Rough figures, taken from calculations and perturbed at random

Task: estimate the approximate HSE06 result for the 1NN complex of a single C atom replacing Al with one Ga atom in place of a host Al atom in sapphire (Al2O3).
Answer: neutral binding energy 0.26 eV